Every entry in this file is a machine-learned estimate of what the listed functional would return, not a calculated or measured result. Some random noise has been added.

For P occupying one Si site at the buried interface of SrGe-covered Si(110) (remark: an idealized interface), the segregation energy (negative when the best interface site is more stable than a site inside the semiconductor) expected from ML-estimated r2SCAN is -1.3 eV.
ML-estimated r2SCAN bulk-to-interface transfer energy (dopant energy at the best interface site minus that in the semiconductor) for the Nb interstitial at the junction of Ir and Si(110) (remark: an idealized interface): about -2.66 eV.
In this work, the segregation energy (negative when the best interface site is more stable than a site inside the semiconductor) for an interface between RhSb (relaxed from COD 9009911) and Si(001) containing Se on a host lattice site (remark: an idealized interface) at the ML-estimated r2SCAN level is -2.2 eV.
Evaluating the interface segregation energy (lowest-energy interface site minus semiconductor bulk site) for ZrGe2 (C49) on Ge(001) with the Ru interstitial at the interface (remark: an idealized interface) with ML-estimated r2SCAN gives -3.2 eV.
The ML-estimated r2SCAN interfacial segregation energy for a single Ti interstitial at the interface of Si(110) with an overlayer of La2Ni3 (remark: an idealized interface) is -2.01 eV.
Based on ML-estimated r2SCAN, the segregation energy (negative when the best interface site is more stable than a site inside the semiconductor) for Al at a site normally held by Si at an interface site in the amorphous Ca0.8Ge0.2O1.2/SiGe(001) stack (remark: an idealized interface; a learned potential made the glass) is estimated at about -0.4 eV.
In the case of the Na interstitial at an interface site in the Ti5Sn3 (relaxed from COD 1541129)/Si(001) stack (remark: an idealized interface), the segregation energy (dopant energy at the best interface site minus that inside the semiconductor) from ML-estimated r2SCAN is -1.2 eV.
ML-estimated r2SCAN puts the energy of segregation (dopant at the optimal interface site minus dopant in the semiconductor) for Ir (fcc) on Si(001) with an extra Cr atom between lattice sites at the interface (remark: an idealized interface) at -2.3 eV.
Density functional theory with ML-estimated r2SCAN puts the segregation energy per dopant atom for an interface between YIn3 and Si(110) containing a single Ta interstitial (remark: an idealized interface) at -1.46 eV.
The interfacial segregation energy (energy at the preferred interface site, taking the semiconductor interior as zero) that ML-estimated r2SCAN assigns to the La5Si3/Si(001) interface with the Bi-on-Si substitution (remark: an idealized interface) is about -1.81 eV.
The ML-estimated r2SCAN data give the interface segregation energy (lowest-energy interface site minus semiconductor bulk site) for the Mo interstitial at the interface of La on SiGe(110) (remark: an idealized interface) as about -0.9 eV.
As for substitutional Bi on the Ge site at the interface of YSi (CrB type) on Ge(110) (remark: an idealized interface), the interfacial segregation energy (energy at the preferred interface site, taking the semiconductor interior as zero) with ML-estimated r2SCAN comes out at -1.56 eV.
Next is As on a host lattice site at the junction of amorphous Ga0.9Al0.1O1.5 and Si(001) (remark: an idealized interface; a learned potential made the glass), where ML-estimated r2SCAN puts the dopant segregation energy (best interface site relative to the semiconductor interior, negative if the interface is preferred) at -0.7 eV.
